Calculated results with some random noise added

Formula & Symmetry & System & Functional & Remark & Result \\
\hline
monoclinic HfO2 & - & S on O's site & approximate HSE06 & S_O(+8) may not be converged; the host may rearrange around S_O(+6); S_O(+6) may not be converged & (+8/+6) level measured from the valence band maximum 0.09 eV \\
Ge-I & - & complex of a Sn_Ge substitution and interstitial F & approximate HSE06 & - & E_C − ε(+1/-1) 0.45 eV \\
Hf0.5Zr0.5O2 in hafnia's polar orthorhombic form, with Hf and Zr in alternate (001) planes & - & 1NN complex of the Si_Hf substitutional defect with one Sc atom in place of a host Hf atom & approximate HSE06 & the host may rearrange around Sc_Hf–Si_Hf(+1); the host may rearrange around Sc_Hf(+1) & binding energy (Fermi level at the host's own trapped hole's level) -0.04 eV \\
wurtzite GaN & - & Zn on the Ga site paired with a F_i interstitial & approximate HSE06 & Zn_Ga–F_i can rearrange into a lower defect; F_i can rearrange into a lower defect & binding energy of the complex formed via Zn_Ga(-1) + F_i(-1) → Zn_Ga–F_i(-2) -0.31 eV \\
α-quartz SiO2 & - & Ge on Si's site next to interstitial Na & approximate HSE06 & the host may rearrange around Ge_Si–Na_i(-1); the host may rearrange around Na_i(-1) & energy released by the reaction Ge_Si(0) + Na_i(-1) → Ge_Si–Na_i(-1) 3.22 eV \\
monoclinic ZrO2 & P21/c & substitutional Ge on the Zr sublattice paired with substitutional La on the Zr sublattice & approximate HSE06 & - & binding energy associated with Ge_Zr(0) + La_Zr(-1) → Ge_Zr–La_Zr(-1) 0.45 eV \\
C & Fd-3m & Si_C substitution beside substitutional Mg on the C sublattice & approximate HSE06 & - & binding energy for Mg_C(-2) + Si_C(0) → Mg_C–Si_C(-2) -1.25 eV \\
4H-SiC & - & complex of sulfur replacing a carbon atom and silicon in place of one carbon atom & approximate HSE06 & - & energy gain upon S_C(0) + Si_C(0) → S_C–Si_C(0) 0.26 eV \\